Estimated by a model fitted to DFT

ML-predicted r2SCAN+rVV10 run on Rh(100) on Tl₂PtCl₆(100) (remark: this method failed a lab check: work of separation) finished: work of separation W_sep = 0.97 J m⁻²
ML-predicted r2SCAN+rVV10 run on NiSi(001) on Nb₂Se₃(101̄) finished: work of separation W_sep = 1.31 J m⁻²
ML-predicted r2SCAN+rVV10 run on Pbca HfO2(001) on I-42d SiO2(001) finished: work of separation W_sep = 3 J m⁻²
ML-predicted r2SCAN+rVV10 run on P63/mmc WSe2(0001) on R-3m BaTiF6(11-20) finished: work of separation W_sep = 0.23 J m⁻²
ML-predicted r2SCAN+rVV10 run on ZrW₂(110) on AlTaO₄(010) (remark: this method failed a lab check: work of separation) finished: work of separation W_sep = 2.37 J m⁻²
ML-predicted r2SCAN+rVV10 run on hexagonal CdSe(101̄0) on TlAgTe(001) finished: work of separation W_sep = 0.46 J m⁻²
ML-predicted r2SCAN+rVV10 run on Sb₂Te(0001) on Nb₃Au(100) finished: work of separation W_sep = 2.28 J m⁻²
ML-predicted r2SCAN+rVV10 run on Cu₃TaTe₄(100) on PdSe(001) finished: work of separation W_sep = 1.08 J m⁻²